Machine-learning estimates, not calculations

The (Nᵢ + Zr_Si) complex in α-quartz SiO₂ (space group P3₂21) was studied in estimated hybrid DFT (HSE06), where its binding energy (positive if they attract) (between neutral defects) equals 0.42 eV. I on N's site next to interstitial Li in h-BN (space group P63/mmc) was studied in ML-estimated hybrid DFT (HSE06), where its binding energy (positive if they attract) (between neutral defects) equals 1.75 eV. The (La_Zr + Ga_Hf) complex in ordered Hf₀.₅Zr₀.₅O₂ (space group Pc) (ordered alloy structure) was studied in ML-predicted hybrid DFT (HSE06) (remark: shallow levels aren't counted), where its transition level above valence band (-2/-4) equals 5.45 eV. Migration of the Nb interstitial in GaN (space group P6₃mc) (wurtzite, 3+ charge state) was studied in ML-estimated DFT (r2SCAN), where its migration barrier equals 1.64 eV. Within estimated hybrid DFT (HSE06), the (P_In + As_P) complex in cubic InP (space group F-43m) (remark: shallow levels aren't counted) is found to have a transition level above valence band (+1/0) of 0.85 eV. The (Coᵢ + Y_Hf) complex in HfO₂ (space group Pca2₁) was studied in ML-estimated hybrid DFT (HSE06), where its binding energy (positive if they attract) (Y_Hf(-1) + Co_i(0) → Y_Hf–Co_i(-1)) equals 0.23 eV. The (Sr_Zn + C_O) complex in wurtzite ZnO was studied in ML-hybrid DFT (HSE06) (remark: shallow levels aren't counted), where its transition level above valence band (0/-1) equals 1.98 eV. O on Si's site next to Pd on Si's site in diamond cubic Si (space group Fd-3m) was studied in ML-predicted hybrid DFT (HSE06), where its binding energy (positive if they attract) (O_Si(0) + Pd_Si(-1) → O_Si–Pd_Si(-1)) equals 1.93 eV. Within ML-hybrid DFT (HSE06), the (N_O + Cl_O) complex in theta-Al₂O₃ (space group C2/m) (remark: shallow levels aren't counted) is found to have a transition level above valence band (+1/0) of 2.04 eV. Migration of the Ge interstitial in BeO (space group P6₃mc) (wurtzite, neutral charge state) was studied in estimated DFT (r2SCAN), where its migration barrier equals 1.07 eV. Within surrogate hybrid DFT (HSE06), the (Ta_W + O_Se) complex in 2H-WSe₂ is found to have a binding energy (positive if they attract) (O_Se(0) + Ta_W(-1) + h⁺ → O_Se–Ta_W(0)) of 0.34 eV. The (V_Si + Ta_Si) complex in beta-Si₃N₄ (space group P6₃/m) was studied in ML-estimated hybrid DFT (HSE06), where its binding energy (positive if they attract) (Ta_Si(+1) + v_Si(-2) → Ta_Si–v_Si(-1)) equals 2.49 eV. A defect pair of vanadium at an interstitial site and P substituting for As in cubic GaAs was studied in estimated hybrid DFT (HSE06), where its binding energy (positive if they attract) (P_As(0) + vanadium_i(+1) → P_As–vanadium_i(+1)) equals 0.18 eV. Within ML-predicted hybrid DFT (HSE06), the (S_P + Ge_Ga) complex in zinc-blende GaP is found to have a binding energy (positive if they attract) (between neutral defects) of 0.23 eV. Within estimated hybrid DFT (HSE06), the (P_O + Hf_Zn) complex in ZnGaInO₄ (space group P2/m) (ordered alloy structure) (remark: shallow levels aren't counted) is found to have a transition level below conduction band (+3/+1) of 1.64 eV. Within ML-predicted DFT (r2SCAN), diffusion of the Mn_Ge-V_Ge complex in Ge (space group Fd-3m) (diamond-cubic, neutral charge state) is found to have a migration barrier of 0.88 eV. The (Mnᵢ + V_Hf) complex in HfSiO₄ (space group I4₁/amd) was studied in surrogate hybrid DFT (HSE06), where its binding energy (positive if they attract) (between neutral defects) equals 9.57 eV. Within ML-estimated DFT (r2SCAN), diffusion of the O_Si-V_Si complex in SiC (space group P6₃mc) (4H, 2- charge state) is found to have a migration barrier of 5.15 eV. The (In_Ti + Br_O) complex in anatase TiO₂ (space group I4₁/amd) was studied in ML-estimated hybrid DFT (HSE06), where its binding energy (positive if they attract) (Br_O(+1) + In_Ti(-1) → Br_O–In_Ti(0)) equals 0.22 eV. S on O's site next to interstitial H in monoclinic ZrO2 (space group P21/c) was studied in ML-estimated hybrid DFT (HSE06) (remark: shallow levels aren't counted), where its transition level above valence band (+1/-1) equals 4.01 eV. Within surrogate hybrid DFT (HSE06), migration of the C interstitial in ordered Si₀.₅Ge₀.₅ (space group F-43m) (ordered zinc-blende, 1- charge state) is found to have a migration barrier of 0.81 eV. Within surrogate hybrid DFT (HSE06), a vacancy of W next to interstitial F in 2H-WS2 (space group P63/mmc) is found to have a binding energy (positive if they attract) (Fermi level at mid-gap) of 0.39 eV. The (Niᵢ + C_O) complex in β-Ga₂O₃ was studied in ML-predicted hybrid DFT (HSE06), where its binding energy (positive if they attract) (between neutral defects) equals 1.41 eV. Within ML-predicted hybrid DFT (HSE06), C on O's site next to Y on La's site in hexagonal La2O3 (space group P-3m1) is found to have a binding energy (positive if they attract) (C_O(0) + Y_La(0) → C_O–Y_La(0)) of 0.38 eV.